Estimates for ideal, clean interfaces

Pm-3m KMgH3(110) on Fm-3m SrS(100) | estimated r2SCAN+rVV10 | interface separation energy 0.5 J m⁻²
P43212 Cu2S(100)/Cmce BaB2Se6(001) stack | estimated r2SCAN+rVV10 | interface separation energy 0.3 J m⁻²